Predictions of a model fitted to DFT for possibly hypothetical materials (not first-principles results).

With ML-r2SCAN+rVV10, we obtain for Al(111) on GaPO4(01−12) (berlinite structure) (remark: this method failed a lab check) an ideal work of separation of 0.99 J/m^2.

With ML-r2SCAN+rVV10, we obtain for a-As–Se–S (27 at.% As, 28 at.% Se and 45 at.% S) (remark: a learned potential made the glass) an elastic modulus (E) of 12.9 GPa.

Calculations on a-Ge₀.₅Si₀.₃₁Al₀.₁₉Ox with ML-r2SCAN+rVV10 (remark: a learned potential made the glass) yield a mass per unit volume of 3.09 g cm⁻³.

Calculations on the Agᵢ defect in cubic AuAg₃Se₂ (I4₁32, cubic) (optimal growth conditions for forming the defect) with ML-r2SCAN with HSE06 band edges (remark: further charges may be stable) yield a defect formation enthalpy with the Fermi energy at midgap of 0.42 eV.

With ML-r2SCAN, we obtain for an amorphous SiO₂/HfO₂ gate stack with 3.6×10¹⁴ cations/cm² in its ThO_x dipole layer (remark: a learned potential made the glass; this method failed a lab check; the HfO2 is largely crystalline) a ΔV_th of -0.413 V.

With an ML model of the study of a defect (r2SCAN, against HSE06's band edges), we obtain for interstitial Ta in MgSiO3 (C2/c) (remark: further charges may be stable) a mid-gap defect formation energy in the most favourable chemical-potential limit of 4.28 eV.

With ML-r2SCAN+rVV10, we obtain for amorphous Sb46Se27Te21S6 (remark: a learned potential made the glass) a mass per unit volume of 5.48 g cm⁻³.

Calculations on the Cl(O) defect in monoclinic BaSiP₂O₈ (C2/m, monoclinic) with ML-HSE06 (remark: further charges may be stable) yield a trap level E_t − E_v (0/-1) of 4.59 eV.

With ML-r2SCAN, we obtain for cubic ordered Hf₀.₅Zr₀.₅Nb₂ (F4̄3m, cubic) a bulk modulus K of 142 GPa.

With ML-HSE06, we obtain for the (110) surface of Cs2RbInO3 (C2/m) (from the bulk band edges) a VBM depth below vacuum of 3.45 eV.

With ML-r2SCAN+rVV10, we obtain for a film of Ir(111) on Ta₂O₅(100) (B-type pentoxide type) (remark: this method failed a lab check) an ideal work of separation of 1.14 J/m^2.

With ML-r2SCAN, we obtain for AuZn2Ga8 (C2/m) a room-temperature resistivity of 24.7 μΩ cm.

Calculations on ScAu deposited on AlSb(001) with ML-r2SCAN with HSE06 band edges (remark: this method failed a lab check) yield an electron injection barrier of 0.72 eV.

Calculations on Sr4Au9Ru13 (P-6m2) with ML-r2SCAN yield a shear modulus of 44.7 GPa.

Calculations on the AlₓIn₁₋ₓSb (x = 0.8125)–AlAs₁₋ₓSbₓ (x = 0.625) heterointerface grown on InAs(001) with ML-HSE06 + SOC (remark: this method failed a lab check) yield a conduction band offset (second layer relative to the first layer) of -0.21 eV.

Calculations on N on S's site in Ag2CdGeS4 (Pmn21) with ML-DD-RSH-CAM (remark: further charges may be stable) yield a trap level E_t − E_v (0/-1) of 1.09 eV.

Calculations on the SrHfO₃–BiInO₃ heterointerface grown on AgNbO₃(001) with an ML model of a dielectric-dependent hybrid + SOC (remark: this method failed a lab check) yield a conduction band offset (second layer relative to the first layer) of -1.53 eV.

Calculations on C2/m Ga4GeO8(001) on P42/mnm SnO2(101) with ML-r2SCAN+rVV10 with HSE06 band edges yield a valence band offset (film relative to the substrate) of -0.13 eV.

Calculations on LiTiIrSi (P-1) with ML-r2SCAN yield a hole effective mass of 1.12 mₑ.

Calculations on AuZn deposited on ZnO(0001̄) with ML-r2SCAN with HSE06 band edges (remark: this method failed a lab check) yield an electron injection barrier of 0.18 eV.

Calculations on a-Ge–Te–Se (3 at.% Ge, 27 at.% Te and 70 at.% Se) with ML-r2SCAN+rVV10 (remark: a learned potential made the glass) yield an energy of formation from the elements of 0.08 eV atom⁻¹.

With ML-r2SCAN+rVV10, we obtain for Pd3IrSe8 (P-3) a shear modulus of 28.2 GPa.

Calculations on orthorhombic Pd₄Y₅As₆ (Immm, orthorhombic) with ML-r2SCAN yield a Drude plasma frequency of 2.18 eV.

Calculations on rhombohedral Fe₂Al₅Sc₃Hf (R3̄c, rhombohedral) with ML-r2SCAN yield a formation energy from the elements of -0.39 eV atom⁻¹.